Rough figures, taken from calculations and perturbed at random

Within approximate HSE06, a pair made of carbon incorporated on the aluminum sublattice and germanium incorporated on the aluminum sublattice (CAl–GeAl) in α-Al2O3 is found to have a (+1/0) CTL above the VBM of 5.11 eV.